| formula | space group | method | remark | result |
|---|---|---|---|---|
| SnPd₈Mg₂ | C2/m | ML-DFT-r2SCAN | - | intensity reflection coefficient at 450 nm 54.7 % |
| Al-terminated γ-LiAlO2-type LiAlO₂ (101)–TiN (001) interface | - | ML-r2SCAN+rVV10 | this method failed a lab check | equilibrium wetting angle θeq 94 deg |
| PdH₂Se₄O₁₄(012) surface | P2₁/c | ML-r2SCAN+rVV10 | - | estimated surface gap 1.34 eV |
| ErMo₆Au₆ | P6/mmm | ML-DFT-r2SCAN | - | Debye temperature θD 278 K |
| Co2SiRh2 | Cmmm | ML-DFT-r2SCAN | - | ħω_p (intraband, unscreened) 4.52 eV |
| Tl₂SnOsS₄ | C2/c | ML-r2SCAN + spin-orbit coupling | - | spin-splitting strength α in the conduction band 0.0000 eV Å |
| Rb₃Na₃La₂Ga₄O₁₂ | C2/m | ML-r2SCAN shifted to the HSE06 gap | - | Abbe number (νd) 39.4 |
| In₀.₃₇₅Ga₀.₆₂₅As₀.₅₆₂₅P₀.₄₃₇₅/InₓGa₁₋ₓP (x = 0.6875) heterojunction on InP(001) | - | ML-HSE06 + spin-orbit coupling | - | estimated band gap of the second layer 1.33 eV |